Q: What does ML-r2SCAN give for the lithium cobalt iron sulfide Li3CoFeS4 [P1]?
A: The compression modulus is 43.2 GPa.